# Values estimated by a neural network for real and hypothetical materials (not calculations)

ML-DFT (r2SCAN) run on Al2N3Ti5 [R-3m, No. 166] finished: plasma energy ħω_p = 2.86 eV
ML-r2SCAN+D3 run on non-crystalline Ga0.06Ge0.21Te0.73 (remark: a learned potential made the glass) finished: energy of formation (E_form) = 0.02 eV/atom
ML-r2SCAN+rVV10 with HSE06 band edges run on Im-3m Ta(110) on Cmce LaOS(111) (remark: this method failed a lab check) finished: electron injection barrier = 1.36 eV
ML-r2SCAN+rVV10 run on Br2CdCl2Cs2 [P21/m, No. 11] finished: conduction-band effective mass = 0.49 mₑ
ML-r2SCAN+rVV10 run on AsBeInSe [I4122, No. 98], (1 1 0) surface finished: surface energy σ = 0.58 J m-2
ML-r2SCAN with HSE06 band edges run on YGe on a β-Ga2O3(100) substrate (remark: this method failed a lab check) finished: electron injection barrier = 0.08 eV
ML-DFT (r2SCAN) run on F6Rb3Y [P21/c, No. 14] finished: effective mass of holes = 22.5 mₑ
ML-r2SCAN with HSE06's shift run on amorphous Cu72Ta28 oxide (remark: a learned potential made the glass; this method failed a lab check) finished: predicted Tauc-plot optical bandgap = 3.84 eV
ML-r2SCAN+rVV10 run on AgMn4Pd5 [Pmmm, No. 47], (0 0 1) surface finished: work function φ = 4.35 eV
ML-DD-RSH-CAM run on ordered In0.875Al0.125P [F-43m, No. 216], substitutional tin on the indium site (Sn_In) (remark: further charges may be stable) finished: charge-state transition level (+1/0) referenced to the VBM = 1.77 eV
ML-r2SCAN+rVV10 run on amorphous Fe46Hf30Si24 oxide (remark: a learned potential made the glass) finished: formation energy relative to the pure elements = -2.89 eV/atom
ML-DFT (r2SCAN) run on IrRhY10Zn18 [Cm, No. 8] finished: shear modulus μ = 36.3 GPa
ML-DD-RSH-CAM run on AsBiIr2Ti2 [Pm, No. 6], substitutional tantalum on the arsenic site (Ta_As) (remark: further charges may be stable) finished: charge-state transition level (0/-1) referenced to the VBM = 0.75 eV
ML-r2SCAN+rVV10 run on film of Nb3Ge(110) on Cr2AlC(0001) (remark: this method failed a lab check) finished: interface separation energy = 4.82 J m-2
ML-hybrid DFT (HSE06) run on Ge12Li27Pb4Sm9 [P1, No. 1] (remark: 4f levels left out) finished: predicted band gap = 0.30 eV
ML-DFT (r2SCAN) run on CrLa2Ni3Sb5 [R-3, No. 148] finished: plasma energy ħω_p = 2.59 eV
ML-r2SCAN+rVV10 run on Mn3NbRu2Ta5Zr [P4/mmm, No. 123] finished: predicted band gap = 0.00 eV
ML-hybrid DFT (HSE06) run on BaFeKO3 [Cmce, No. 64], (0 1 0) surface, from the bulk band edges finished: IP = 4.02 eV
ML-PBEsol + SOC run on Sr2ZrCu [R3m] finished: bulk resistivity at room temperature = 56 μΩ-cm
ML-DFT (r2SCAN) run on AuLi4P2Zr2 [I4/mmm, No. 139] finished: compression modulus = 81 GPa
ML-r2SCAN+rVV10 with HSE06 band edges run on Pt2S4W [I-42m, No. 121], sulfur vacancy defect (Vac_S) (remark: further charges may be stable) finished: charge-state transition level (0/-1) referenced to the VBM = 1.19 eV
ML-DFT (r2SCAN) run on Bi2NiPtY2 [Pm, No. 6] finished: shear modulus μ = 48.2 GPa
ML-DFT (r2SCAN) run on Au2HfVZn8 [P-42m, No. 111], (1 0 1) surface finished: surface energy σ = 1.35 J m-2
an ML model of a dielectric-dependent hybrid + SOC run on Y0.5Bi0.5ScO3/SrHf0.75Sn0.25O3 on K0.5Ag0.5NbO3(001) (remark: this method failed a lab check) finished: valence band step from SrHf0.75Sn0.25O3 to Y0.5Bi0.5ScO3 = 1.50 eV
ML-r2SCAN on a learned potential's paths run on CaF2-type nickel disilicide, interstitial silicon (Si_i) diffusion, path: the easiest finished: migration barrier = 0.69 eV
ML-DFT (r2SCAN) run on cubic boron nitride, boron–nitrogen anti-site defect pair, charge: 0 finished: site-exchange energy for two neighboring atoms = 11.60 eV
ML-r2SCAN+rVV10 run on CuPd(110) on NbC(001) (rock salt structure) (remark: this method failed a lab check) finished: work of interfacial separation per unit area = 2.72 J m-2
ML-r2SCAN+rVV10 with HSE06 band edges run on CaF2(111)/TiS2(0001) junction finished: valence band step from TiS2 to CaF2 = -3.30 eV
ML-r2SCAN+rVV10 run on CsTlSnS3 [P-1] finished: effective mass of holes = 1.72 mₑ
ML-DFT (r2SCAN) run on AsPt2 [P63/mmc, No. 194] finished: compression modulus = 193 GPa
ML-r2SCAN+rVV10 with HSE06 band edges run on Ta(110) in contact with GaPO4(01−12) finished: electron injection barrier = 2.31 eV
ML-DFT (r2SCAN) run on CuHf5 [I-4, No. 82] finished: predicted band gap = 0.00 eV